A fitted model's guesses (not calculations).

Task: estimate the ML-r2SCAN result for the Rh–Ba antisite pair in Ba4O10Rh3 in P2_1/c (charge: 0).
Answer: total energy change on exchanging the positions of two nearby atoms 4.23 eV

Task: estimate the ML-r2SCAN result for the Ru–Pd antisite pair in Pd2Ru4Zn5 in Pbam (charge: 0).
Answer: total energy change on exchanging the positions of two nearby atoms -0.03 eV

Task: estimate the ML-r2SCAN+U result for Co and Ca on each other's sites in Ca24Co5GaO36 in P-3 (charge: 0).
Answer: total energy change on exchanging the positions of two nearby atoms 1.62 eV

Task: estimate the ML-r2SCAN result for the Al–Hf antisite pair in Al3Hf5N in P6_3/mcm (charge: 0).
Answer: total energy change on exchanging the positions of two nearby atoms 1.96 eV